## non-crystalline Ti$_{0.62}$Hf$_{0.22}$B$_{0.1}$Nb$_{0.06}$O$_x$
ML-DFT-r2SCAN results
remark: a learned potential made the glass
static dielectric constant: 24

## BaSnTe3O9 (P-6c2)
ML-DFT-r2SCAN results
isotopically pure average lattice thermal conductivity at 300 K (r2SCAN, BTE): 1.5 W m-1 K-1

## Os1 P4 Si1 Sn3 (Aea2)
ML-DFT-r2SCAN results
ε(0): 23

## Ac2 Cl3 N1 (Ibam)
ML-r2SCAN+rVV10 results
formation energy: -2.6 eV per atom

## amorphous Si64Al36 oxynitride with 30% N
an ML model of a learned potential results
density: 2.7 g/cc

## C6H2SrO4Cr (Pbcm)
ML-DFT-HSE06 results
predicted E$_g$: 3.8 eV

## non-crystalline hafnium aluminum barium oxynitride (Hf$_{0.63}$Al$_{0.2}$Ba$_{0.17}$O$_{0.659}$N$_{0.714}$)
ML-r2SCAN+rVV10 results
remark: a learned potential made the glass
density: 7.8 g/cc

## amorphous Ti0.9Dy0.1O1.95 on GaAs
ML-r2SCAN with hybrid band edges results
remark: a learned potential made the glass; this method failed a lab check; 4f levels left out
conduction-band offset (Ti$_{0.9}$Dy$_{0.1}$O$_{1.95}$ minus GaAs): 0.7 eV

## TiC (100)/single-layer MoSSe (S side down)
ML-r2SCAN+rVV10 results
unrelaxed W$_{sep}$: 0.5 J/m²

## non-crystalline Ga–Ge–Sb–Se (12 at.% Ga, 37 at.% Ge, 25 at.% Sb and 26 at.% Se)
ML-r2SCAN+rVV10 results
remark: a learned potential made the glass
formation energy relative to the pure elements: -0.1 eV per atom

## Li1 O6 U2 (Pnn2), U interstitial migration, ion charge: 3, path: the easiest
ML-r2SCAN on a learned potential's paths results
migration energy ΔE$_m$: 2.0 eV

## Ag1 Ir1 O3 (Pn-3)
ML-r2SCAN, quasi-harmonic to first order results
r2SCAN-calculated average linear thermal expansivity at T = 300 K: 6 ×10⁻⁶ K⁻¹

## Au (111)/Si-terminated W5Si3-type W$_5$Si$_3$ (110)
ML-r2SCAN+rVV10 results
remark: this method failed a lab check
work of separation: 2.3 J/m²

## non-crystalline BTaO$_x$ (B:Ta = 84:16)
ML-r2SCAN with HSE06's shift results
remark: a learned potential made the glass; this method failed a lab check
predicted Tauc gap: 5.5 eV

## Al14 Mg11 O32 (C2), native O interstitial (O$_{\mathrm{i}}$)
ML-r2SCAN with HSE06 band edges results
remark: further charges may be stable
trap level E$_t$ − E$_v$ (+/0): 0.9 eV

## non-crystalline aluminum silicon oxynitride (Al$_{0.86}$Si$_{0.14}$O$_{1.303}$N$_{0.178}$)
ML-r2SCAN+rVV10 results
remark: a learned potential made the glass
Young's modulus: 160 GPa

## Co1 La1 (R-3m)
ML-DFT-r2SCAN results
electron-phonon resistivity at 300 K: 62 micro-ohm cm

## amorphous Sb19Ge21As8Se52
ML-DFT-HSE06 results
remark: a learned potential made the glass
predicted electronic band gap ignoring tail states: 1.8 eV

## non-crystalline Hf$_{0.6}$Sc$_{0.4}$O$_x$
ML-r2SCAN+rVV10 results
remark: a learned potential made the glass
density: 7.5 g/cc

## non-crystalline Si–Sb–S (21 at.% Si, 28 at.% Sb and 51 at.% S)
ML-r2SCAN+D3 results
remark: a learned potential made the glass
energy of formation (E$_{form}$): -0.4 eV per atom

## amorphous Fe89Ti11 oxide
ML-r2SCAN+rVV10 results
remark: a learned potential made the glass
density: 5.0 g/cc

## Be1 O8 Si1 Ta2 (I-4m2)
ML-DFT-r2SCAN results
elastic shear modulus: 126 GPa

## C17H11N3 (P-1)
ML-r2SCAN+rVV10 results
predicted E$_g$: 2.0 eV

## SrAu2F8 (I422)
ML-DFT-HSE06 results
high-frequency dielectric constant ε$_∞$: 2.3